| compound | space group | system | functional | remark | result |
|---|---|---|---|---|---|
| Ti2Si3 | Pmma | (001) face | ML-r²SCAN | - | vacuum work function 4.5 eV |
| Sr2SeS | R3m | (10-11) face | ML-r2SCAN+rVV10 | - | surface formation energy 0.8 J/m2 |
| Os(0001) coating on Si-terminated La2SiO5(010) (X1 oxyorthosilicate type) | - | - | ML-r2SCAN+rVV10 | this method failed a lab check | work of separation (WoS) 1.1 J/m2 |
| PaSnBr6 | C2/m | - | ML-r2SCAN+rVV10 | - | mh 23 m_e |